Estimates for ideal, clean interfaces

TaRu(101) (P4/mmm) on a Ta2GaC(0001) (P63/mmc) substrate | surrogate r²SCAN+rVV10 | work of separation 5.18 J/m²
MgCu2(100) (Fd-3m) on a Nb4N5(001) (I4/m) substrate | surrogate r²SCAN+rVV10 | work of separation 2.21 J/m²
Sc4C3(110) (I-43d) on a Cu2ZnGeS4(110) (I-42m) substrate | surrogate r²SCAN+rVV10 | work of separation 2.96 J/m²
NiS(02-21) (R3m) on an AlInAs2(100) (P-4m2) [zincblende (110)] substrate | surrogate r²SCAN+rVV10 (remark: this method failed a lab check: work of separation) | work of separation 0.95 J/m²
Cu3Sn(100) (Pmmn) on an Ag(110) (Fm-3m) substrate | surrogate r²SCAN+rVV10 | work of separation 1.99 J/m²
TiAl(101) bonded to Ta-terminated tungsten carbide-type TaN(10−11) | surrogate r²SCAN+rVV10 (remark: this method has passed no lab check, and failed one on pairs that react) | work of separation 3.91 J/m²
Al(100) (Fm-3m) on a NbAs2(20-1) (C2/m) substrate | surrogate r²SCAN+rVV10 | work of separation 1.9 J/m²
TiB2(0001) (P6/mmm) on a Rh2P(100) (Fm-3m) substrate | surrogate r²SCAN+rVV10 | work of separation 6.18 J/m²
Pm-3n Nb3Pt(100) on P63/mmc NiSb(10-10) | surrogate r²SCAN+rVV10 | work of separation 3.16 J/m²
Fm-3m LaS(100) on Pnnm RuSb2(110) | surrogate r²SCAN+rVV10 (remark: this method failed a lab check: work of separation) | work of separation 1.48 J/m²
RuAl(110) on LaPO4(010) (monazite structure) | surrogate r²SCAN+rVV10 (remark: this method failed a lab check: a work of adhesion's change between two substrates) | work of separation 0.71 J/m²
Ag(110) (Fm-3m) on a SiO2(100) (P41212) substrate | surrogate r²SCAN+rVV10 (remark: this method failed a lab check: work of separation) | work of separation 1.61 J/m²
Fd-3m ZnCr2O4(100) on Ima2 Ba2In2O5(100) | surrogate r²SCAN+rVV10 | work of separation 3.49 J/m²
Hf5Ge3(10-10) (P63/mcm) on a Bi2Al4O9(010) (Pbam) substrate | surrogate r²SCAN+rVV10 (remark: this method failed a lab check: work of separation) | work of separation 2.86 J/m²
ZrTe5(010) (Cmcm) on a Co2FeSi(111) (Fm-3m) substrate | surrogate r²SCAN+rVV10 | work of separation 1.82 J/m²
I4/mcm Mo2B(101) on P63/mmc Cd(0001) | surrogate r²SCAN+rVV10 | work of separation 2.27 J/m²